Compound & Space group & Theory & max. atomic-sphere spin moment ms [μ_B] \\
\hline
MnSeBr4 & C2/m & ML-r2SCAN+U+rVV10 & 4.33 \\
Fe2Y9Al & P4/mmm & ML-r²SCAN & 2.72 \\